# Neural-network predictions for materials that may not exist (not simulated directly)

| compound | symmetry | theory | rms Fermi velocity [×10⁵ m/s] |
|---|---|---|---|
| TiMo2Cr2 | Cmcm | ML-r2SCAN | 4.5 |